Surrogate-model predictions

| compound | case | theory | result |
|---|---|---|---|
| monoclinic HfO2 | Ta at a Hf site beside an I_O substitution | ML-predicted HSE06 | binding energy (positive if they attract) (I_O(+1) + Ta_Hf(+1) → I_O–Ta_Hf(+2)) -0.03 eV |
| 4H-SiC | Mg interstitial [0] | surrogate HSE06 | migration energy 2.13 eV |